Properties predicted by machine learning for real and hypothetical materials (not first-principles results)

## SrP6N12H4 (Fmm2), neutral N vacancy, N-rich
ML-r²SCAN results
formation enthalpy: 2.74 eV

## triboron silicide (Imma), neutral B vacancy defect, in the boron-rich limit
ML-r²SCAN results
formation enthalpy: 3.51 eV

## AcNiSnN (P4/nmm), neutral N vacancy, N-rich
ML-r²SCAN results
formation enthalpy: 1.68 eV

## lutetium digermanate (Fd-3m), neutral O vacancy defect, in the oxygen-rich limit
ML-r²SCAN results
formation enthalpy: 5.32 eV